A fitted model's guesses for known or invented materials (not simulated directly)

Formula	Space group	Case	Functional	Isochoric heat capacity per unit volume [MJ/(m³ K)]
Ca2SiO4	P21/c	at 300 K	ML-r2SCAN	2.4
ordered CaS0.8Se0.2	Immm, #71	for T = 300 K	ML-r2SCAN+rVV10	1.6
La9Er3Al20O48	Imm2, #44	for T = 300 K	ML-r2SCAN	2.4
BeSiAsP	Cc, #9	for T = 300 K	ML-r2SCAN	1.8
Cs4Os2PdRuF18	P4/mmm, #123	for T = 300 K	ML-r2SCAN	1.9
CdI2	P-3m1, #164	for T = 300 K	ML-r2SCAN+rVV10	1.1
PbNi(RuO3)2	R-3m, #166	for T = 300 K	ML-r2SCAN+U	2.6
K3InS3	C2/m, #12	for T = 300 K	ML-r2SCAN+rVV10	1.3
Ba2PbUO6	Fm-3m, #225	for T = 300 K	ML-r2SCAN	2.1
Bi2ZnO4	I4cm, #108	for T = 300 K	ML-r2SCAN	2.1
Cd8SiSn4Ge3P16	Cc, #9	for T = 300 K	ML-r2SCAN	1.6
K2MgSiO4	Fddd, #70	for T = 300 K	ML-r2SCAN+rVV10	2.1